Machine-learning estimates, not calculations

| compound | theory | remark | result |
|---|---|---|---|
| tetragonal copper aluminum disulfide (101)/rhombohedral Ba₃Nb₂O₈(011̄2) interface | estimated r2SCAN+rVV10 | - | separation work 1.15 J m-2 |
| Pm-3m ScPt(111) on Pm-3m NdCd(100) | estimated r2SCAN+rVV10 | - | separation work 3.08 J m-2 |
| lithium(110)/yttrium disilicate (110) | estimated r2SCAN+rVV10 | this method failed a lab check: a work of adhesion's change between two substrates | ideal work of separation (W_sep) 1.21 J m-2 |
| orthorhombic FeAl₃Si₂(110)/hexagonal Y₅Ge₃(101̄0) interface | estimated r2SCAN+rVV10 | - | separation work 2.5 J m-2 |
| tetragonal CuAu(101)/rhombohedral silver indium oxide (011̄2) interface | estimated r2SCAN+rVV10 | this method failed a lab check: work of separation | separation work 1.32 J m-2 |
| rutile-type ruthenium dioxide (101)/high-temperature barium germanate (001) interface | estimated r2SCAN+rVV10 | this method failed a lab check: work of separation | separation work 1.09 J m-2 |
| rhenium(0001)/molybdenum diboride (011̄2) | estimated r2SCAN+rVV10 | this method has passed no lab check, and failed one on pairs that react | ideal work of separation (W_sep) 4.27 J m-2 |
| CsCl-type HoRh(110)/cubic magnesium aluminate (110) interface | estimated r2SCAN+rVV10 | this method failed a lab check: work of separation | separation work 1.89 J m-2 |